Machine-learning estimates, not calculations

4H-SiC, S_{Si}–O_{C}
functional: ML-estimated DFT-HSE06
E_bind (positive = bound) for Fermi energy at the valence band edge: -1.9 eV

HfO2 in Pca21, C on Hf's site next to interstitial H
functional: ML-predicted DFT-HSE06
E_bind (positive = bound) for neutral pair from neutral constituents: 2.69 eV

Si-I, interstitial vanadium atom neighboring an interstitial vanadium atom
functional: ML-DFT-HSE06
E_bind (positive = bound) for neutral pair from neutral constituents: 1.5 eV

α-quartz SiO2, Na_{i}–Be_{i}
functional: estimated DFT-HSE06
E_bind (positive = bound) for (Be_{i}-Na_{i})^+ from Be_{i}^0 + Na_{i}^+: 0.68 eV

alpha-Al2O3, F_{i}–Sc_{Al}
functional: surrogate DFT-HSE06
E_bind (positive = bound) for neutral pair from neutral constituents: 0.63 eV